Within ML-r²SCAN+rVV10, triclinic C₁₆H₁₀O₂S (space group P1̄) is found to have a predicted energy gap of 2.3 eV.
monoclinic NpTlK₂Te₄ (space group P2/m) was studied in ML-r²SCAN+rVV10, where its predicted energy gap equals 0.0 eV.
Within ML-r²SCAN+rVV10, Na(H2)(SH) (space group I-4m2) is found to have a predicted energy gap of 3.9 eV.
Within ML-r²SCAN+rVV10, orthorhombic YbLaSe₃ (space group Cmcm) is found to have a predicted energy gap of 0.0 eV.